MgAlSi (space group P-62m), (30-32) surface by ML-r2SCAN meta-GGA -> surface energy per unit area 0.75 J/m²
CrNbSe4 (space group P-6m2) by ML-r²SCAN+rVV10 -> compression modulus 40.1 GPa
MnAgZn4 (space group P4/mmm) by ML-r2SCAN meta-GGA -> G-modulus 33.9 GPa
Zr4C2As (space group Cmcm) by ML-r2SCAN meta-GGA -> compression modulus 171 GPa
NaPuSeS (space group R3m) by ML-r2SCAN meta-GGA -> compression modulus 42.9 GPa
In3GaSb6Te13Se (space group P21/c), Sb vacancy, in the growth that favours it most by ML-r²SCAN+rVV10 with HSE06 band edges (remark: further charges may be stable) -> energy of defect formation with the Fermi level at the gap centre 0.45 eV
CePdP (space group P63/mmc), (10-12) surface by ML-r²SCAN+rVV10 -> surface energy per unit area 1.30 J/m²
NaLaTe2 (space group Cmcm), (131) surface, from the bulk band edges by ML-HSE06 hybrid DFT -> IP 5.09 eV
Zn3In3Al4SnSbN12 (space group P1) by ML-r2SCAN meta-GGA -> G-modulus 84 GPa
CaLaFeSiO6 (space group Pc), neutral O vacancy (V_O), O-rich conditions by ML-r2SCAN meta-GGA -> energy of formation 4.51 eV
ZnS0.125Se0.375Te0.5/Zn0.9375Mg0.0625S0.3125Se0.6875 heterostructure on a (001) ZnS0.4375Te0.5625 substrate by ML-HSE06 with spin–orbit coupling (remark: this method failed a lab check) -> Ev(ZnS0.125Se0.375Te0.5) - Ev(Zn0.9375Mg0.0625S0.3125Se0.6875) 0.66 eV
potassium niobate/BiGa0.75In0.25O3 heterostructure on a (001) PbTiO3 substrate by an ML model of a dielectric-dependent hybrid with spin–orbit coupling (remark: this method failed a lab check) -> Ec(BiGa0.75In0.25O3) - Ec(KNbO3) 1.28 eV
amorphous La79Zr21 oxynitride with 50% N by ML-r²SCAN with HSE06's shift (remark: a learned potential made the glass; this method failed a lab check) -> estimated Tauc optical gap 2.76 eV
Ca2Cd3Sn6 (space group Cmcm) by ML-HSE06 hybrid DFT -> estimated band gap 0.00 eV
BaTeON2 (space group P1) by ML-r2SCAN meta-GGA -> low-frequency dielectric constant 13.5
LaSc2ZrO (space group P4/mmm) by ML-r2SCAN meta-GGA -> compression modulus 82 GPa